Approximate values from a learned model for possibly hypothetical materials (not first-principles results).

According to ML-r2SCAN+rVV10 with HSE06 band edges, Bi(0001) bonded to YAlO₃(010) has an n-type barrier height of 3.73 eV. According to ML-r2SCAN+rVV10 with HSE06 band edges, Ga(010) on HfO2(001) (tetragonal zirconia structure) has an n-type barrier height of 1.64 eV. According to ML-r2SCAN+rVV10 with HSE06 band edges, Ni(001) bonded to ZnF₂(110) has an n-type barrier height of 1.71 eV. At the ML-r2SCAN+rVV10 with HSE06 band edges level, Ni(111) on Ta2O5(110) (B-type pentoxide structure) shows an n-type barrier height of 1.87 eV.